{"compound": "Lu4Mn2Ni3BiAs6O24", "space_group": "R3", "method": "ML-r2SCAN", "max. shear d coefficient [pC/N]": 10}
{"compound": "NaGdNiMoO6", "space_group": "P2_1", "method": "ML-r2SCAN+U and HSE06", "max. shear d coefficient [pC/N]": 9}
{"compound": "B6AsP5", "space_group": "P3m1", "method": "ML-r2SCAN", "max. shear d coefficient [pC/N]": 0.8}
{"compound": "ErO(OH)", "space_group": "Cmc2_1", "method": "ML-r2SCAN+rVV10 and r2SCAN", "max. shear d coefficient [pC/N]": 8}
{"compound": "MgZnS2", "space_group": "Pmc2_1", "method": "ML-r2SCAN", "max. shear d coefficient [pC/N]": 9}
{"compound": "ZnMg2Te3", "space_group": "Fdd2", "method": "ML-r2SCAN", "max. shear d coefficient [pC/N]": 4}
{"compound": "Mg3BiSb", "space_group": "P3m1", "method": "ML-r2SCAN+rVV10 and r2SCAN", "max. shear d coefficient [pC/N]": 9}
{"compound": "In7GeIrO8", "space_group": "F-43m", "method": "ML-r2SCAN", "max. shear d coefficient [pC/N]": 12}
{"compound": "CaAl2TiO6", "space_group": "P2", "method": "ML-r2SCAN", "max. shear d coefficient [pC/N]": 6}
{"compound": "Sr4As2O", "space_group": "I4mm", "method": "ML-r2SCAN+rVV10 and r2SCAN", "max. shear d coefficient [pC/N]": 19}
{"compound": "CsLaSiS4", "space_group": "P2_12_12_1", "method": "ML-r2SCAN+rVV10 and r2SCAN", "max. shear d coefficient [pC/N]": 3}
{"compound": "RhO(OH)", "space_group": "Cmc2_1", "method": "ML-r2SCAN+rVV10 and r2SCAN", "max. shear d coefficient [pC/N]": 10}